Compound & Symmetry & Functional & ε(0) \\
\hline
Cr$_2$MgO$_4$ & I4/mcm & ML-r2SCAN+U and HSE06 & 8.9 \\
Ta$_8$NdLa$_7$O$_{32}$ & P$\bar{1}$ & ML-HSEsol & 22.3 \\
AgIn3P2Te2 & P-4m2 & ML-r2SCAN and r2SCAN+rVV10 & 12.8 \\
Gd$_2$Si$_2$O$_7$ & C2/m & ML-r2SCAN and HSE06 & 9.5 \\
CsDySe2 & R-3m & ML-DFT (r2SCAN) & 12.1 \\
Ca$_3$Li$_2$Ge$_2$S$_4$Se$_2$ & R$\bar{3}$m & ML-r2SCAN+rVV10 & 48.4 \\
Sc4Mn2ZnAu2CO11 & P-3m1 & ML-DFT (r2SCAN) & 14.9 \\
GaLaO$_3$ & Pcca & ML-r2SCAN and r2SCAN+rVV10 & 16.4 \\
BiLuO$_3$ & R3c & ML-DFT (r2SCAN) & 26.5 \\
Cu2MgGeSe4 & Pc & ML-r2SCAN and r2SCAN+rVV10 & 11.0 \\
C15H12N2O3 & Amm2 & ML-r2SCAN and r2SCAN+rVV10 & 3.91 \\
Mg$_2$BaAs$_2$ & P$\bar{3}$m1 & ML-r2SCAN and r2SCAN+rVV10 & 14.0 \\
Ti$_3$Sb$_4$O$_{12}$ & I$\bar{4}$3d & ML-DFT (r2SCAN) & 14.0 \\
Ga$_4$Sc$_6$Ba$_3$B$_2$O$_{21}$ & Pmn2$_1$ & ML-DFT (r2SCAN) & 16.2 \\
Ag2ZnSiS4 & Pc & ML-r2SCAN+rVV10 & 8.3 \\
Mo$_2$Ni$_2$InV$_3$O$_{16}$ & P$\bar{3}$m1 & ML-r2SCAN+U and HSE06 & 10.3 \\
ZnCu$_2$SiS$_4$ & I$\bar{4}$2m & ML-DFT (r2SCAN) & 9.0 \\
SmTi$_2$PW$_4$O$_{15}$ & Cmm2 & ML-r2SCAN+U and HSE06 & 24.3 \\
MgScAlSe4 & P31 & ML-r2SCAN and r2SCAN+rVV10 & 11.3 \\
TiUBaO$_6$ & P2$_1$/c & ML-r2SCANh & 15.3 \\
Sc$_2$Te$_3$ & P$\bar{1}$ & ML-DFT (r2SCAN) & 23.8 \\
HgAg$_4$Si$_2$S$_7$ & Cc & ML-DFT (r2SCAN) & 12.7 \\
InAlS$_3$ & Cmc2$_1$ & ML-hybrid DFT (HSE06) & 10.7 \\
AlLi$_3$S$_2$ & P3m1 & ML-DFT (r2SCAN) & 12.3 \\
Ta$_2$HfZnO$_8$ & C2/c & ML-hybrid DFT (HSE06) & 22.6 \\
HfMg3F10 & Fm-3m & ML-DFT (r2SCAN) & 6.53 \\
Cr$_3$In$_2$O$_{12}$ & Ia$\bar{3}$d & ML-r2SCAN and HSE06 & 7.5 \\
ZnBaGeS$_4$ & I222 & ML-r2SCAN and PBEsol+U & 9.4 \\
SrSn7N10 & Pc & ML-DFT (r2SCAN) & 16.6 \\
Bi$_6$NbPO$_{14}$ & C222$_1$ & ML-r2SCAN+U, with HSE06's ε∞ & 51.7 \\
ZnSrS$_2$ & Pbcn & ML-r2SCAN and r2SCAN+rVV10 & 12.3 \\
CrNiO$_4$ & I4$_1$/amd & ML-r2SCAN+U & 9.8 \\